{"compound": "WSe2(0001) (P63/mmc) covered by LaPd3(111) (Pm-3m)", "method": "ML-r2SCAN+rVV10", "interfacial dipole shift [eV]": -0.45}
{"compound": "GaAs(110) (F-43m) covered by PbI2(0001) (P63mc) [4H polytype]", "method": "ML-r2SCAN+rVV10", "interfacial dipole shift [eV]": -0.12}
{"compound": "MgPdF6(0001) (R-3) covered by InSe(0001) (R3m)", "method": "ML-r2SCAN+rVV10", "interfacial dipole shift [eV]": -2.46}
{"compound": "La2SiO5(10-1) (P21/c) covered by SrZrO3(100) (Pm-3m)", "method": "ML-r2SCAN+rVV10", "interfacial dipole shift [eV]": -0.40}
{"compound": "ScNbO4(110) (P2/c) covered by TiSi(110) (Pnma), fit 2", "method": "ML-r2SCAN+rVV10", "interfacial dipole shift [eV]": 0.33}
{"compound": "P4/mbm KAlF4(001) on F-43m AgI(111)B", "method": "ML-r2SCAN+rVV10", "interfacial dipole shift [eV]": -1.19}
{"compound": "Cu2SiS3(010) (Cc) covered by TlInS2(0001) (P63/mmc)", "method": "ML-r2SCAN+rVV10", "interfacial dipole shift [eV]": -0.74}
{"compound": "C2/c GdNbO4(010) on Ia-3 La2O3(110)", "method": "ML-r2SCAN+rVV10", "interfacial dipole shift [eV]": 2.13}
{"compound": "MoTe2(0001) (P63/mmc) covered by AlN(10-10) (P63mc)", "method": "ML-r2SCAN+rVV10", "interfacial dipole shift [eV]": 0.30}
{"compound": "F-43m CuBr(110) on R-3 CrGeTe3(0001)", "method": "ML-r2SCAN+rVV10", "interfacial dipole shift [eV]": 0.25}
{"compound": "Fm-3m CdO(100) on I-42d AgAlSe2(101)", "method": "ML-r2SCAN+rVV10", "interfacial dipole shift [eV]": -1.55}
{"compound": "P63/mmc AlTi4N3(0001) on P-3m1 Pd3P2S8(0001)", "method": "ML-r2SCAN+rVV10", "interfacial dipole shift [eV]": -0.64}
{"compound": "ScTaO4(11-1) (P2/c) covered by Th3P4(100) (I-43d)", "method": "ML-r2SCAN+rVV10", "interfacial dipole shift [eV]": -0.37}
{"compound": "Ta2O5(100) (C2/c) covered by LaPt2(111) (Fd-3m)", "method": "ML-r2SCAN+rVV10", "interfacial dipole shift [eV]": -1.44}
{"compound": "R-3m NaInSe2(10-14) on I-42d CuGaSe2(110)", "method": "ML-r2SCAN+rVV10", "interfacial dipole shift [eV]": -1.05}
{"compound": "MgTe(10-10) (P63mc) covered by Ti(0001) (P63/mmc)", "method": "ML-r2SCAN+rVV10", "interfacial dipole shift [eV]": 0.63}
{"compound": "Ag4SiO4(111) (P42/n) covered by WS2(0001) (P63/mmc)", "method": "ML-r2SCAN+rVV10", "interfacial dipole shift [eV]": -0.65}
{"compound": "ErNiSb(110) (F-43m) covered by RbH(100) (Fm-3m)", "method": "ML-r2SCAN+rVV10", "interfacial dipole shift [eV]": -3.25}
{"compound": "Gd2O3(110) (Ia-3) covered by Ag2SO4(011) (Fddd)", "method": "ML-r2SCAN+rVV10", "interfacial dipole shift [eV]": 1.54}
{"compound": "Ta2O5(100) (C2/c) covered by PtAs2(100) (Pa-3)", "method": "ML-r2SCAN+rVV10", "interfacial dipole shift [eV]": 0.10}
{"compound": "CuInS2(110) (I-42d) covered by SiO2(100) (P41212)", "method": "ML-r2SCAN+rVV10", "interfacial dipole shift [eV]": 1.52}
{"compound": "Cu2GeSe3(010) (Cc) covered by AgI(110) (F-43m)", "method": "ML-r2SCAN+rVV10", "interfacial dipole shift [eV]": 0.07}
{"compound": "GeO2(101) (P42/mnm) covered by Ca4Sb2O(001) (I4/mmm)", "method": "ML-r2SCAN+rVV10", "interfacial dipole shift [eV]": -1.39}
{"compound": "Ba2Bi2O5(100) (P21/c) covered by SrF2(110) (Fm-3m)", "method": "ML-r2SCAN+rVV10", "interfacial dipole shift [eV]": -0.71}